A fitted model's guesses for materials that may not exist (not calculations)

- interface between Mg3Sn and a-HfSiO4, with 2 O/nm² at the interface: ML-r²SCAN (remark: a learned potential made the glass) unrelaxed work of separation 1.85 J/m²
- interface between crystalline Os3Ru and a-HfO2: ML-r²SCAN (remark: a learned potential made the glass) unrelaxed work of separation 1.64 J/m²
- AlLa on amorphous Al2O3: ML-r²SCAN (remark: a learned potential made the glass) unrelaxed work of separation 2.35 J/m²
- Al3Mo on amorphous ZrO2: ML-r²SCAN (remark: a learned potential made the glass) unrelaxed work of separation 1.90 J/m²
- interface between crystalline TaYN2 and a-HfO2: ML-r²SCAN (remark: a learned potential made the glass) unrelaxed work of separation 2.09 J/m²
- interface between Ca3Au and a-HfO2: ML-r²SCAN (remark: a learned potential made the glass) unrelaxed work of separation 2.62 J/m²
- interface between Ca3Cd and a-SiO2: ML-r²SCAN (remark: a learned potential made the glass) unrelaxed work of separation 2.91 J/m²
- interface between crystalline Ta3Zr and a-Al2O3: ML-r²SCAN (remark: a learned potential made the glass) unrelaxed work of separation 3.46 J/m²
- interface between crystalline HfNbN2 and a-Al2O3, with 2 O/nm² at the interface: ML-r²SCAN (remark: a learned potential made the glass) unrelaxed work of separation 3.56 J/m²
- interface between InPb and a-Al2O3: ML-r²SCAN (remark: a learned potential made the glass) unrelaxed work of separation 0.30 J/m²
- crystalline AlWN2 on amorphous ZrO2 with 7 O/nm² between them: ML-r²SCAN (remark: a learned potential made the glass) unrelaxed work of separation 4.86 J/m²
- interface between Pb3Nb and a-Al2O3: ML-r²SCAN (remark: a learned potential made the glass) unrelaxed work of separation 0.26 J/m²
- interface between largely disordered Sr3Ir and a-ZrO2, with 7 O/nm² at the interface: ML-r²SCAN (remark: a learned potential made the glass) unrelaxed work of separation 3.08 J/m²
- interface between Y3Ta and a-HfSiO4: ML-r²SCAN (remark: a learned potential made the glass) unrelaxed work of separation 3.18 J/m²
- interface between Pt3Co and a-HfO2: ML-r²SCAN (remark: a learned potential made the glass) unrelaxed work of separation 1.67 J/m²
- interface between crystalline NbW and a-ZrO2: ML-r²SCAN (remark: a learned potential made the glass) unrelaxed work of separation 3.30 J/m²
- interface between crystalline Cu3Mo and a-Al2O3, with 2 O/nm² at the interface: ML-r²SCAN (remark: a learned potential made the glass) unrelaxed work of separation 1.96 J/m²
- largely disordered Pt3Sr on amorphous HfO2: ML-r²SCAN (remark: a learned potential made the glass) unrelaxed work of separation 2.66 J/m²
- interface between largely disordered AgZr and a-HfO2, with 4.5 O/nm² at the interface: ML-r²SCAN (remark: a learned potential made the glass) unrelaxed work of separation 3.80 J/m²
- crystalline Mo3HfC4 on amorphous Al2O3 with 7 O/nm² between them: ML-r²SCAN (remark: a learned potential made the glass) unrelaxed work of separation 1.97 J/m²
- crystalline Ti3CaN4 on amorphous Al2O3: ML-r²SCAN (remark: a learned potential made the glass) unrelaxed work of separation 1.44 J/m²
- interface between Zr3Sr and a-HfSiO4: ML-r²SCAN (remark: a learned potential made the glass) unrelaxed work of separation 2.37 J/m²
- interface between HfLu and a-SiO2: ML-r²SCAN (remark: a learned potential made the glass) unrelaxed work of separation 3.28 J/m²
- interface between Ba3Ti and a-Al2O3: ML-r²SCAN (remark: a learned potential made the glass) unrelaxed work of separation 2.59 J/m²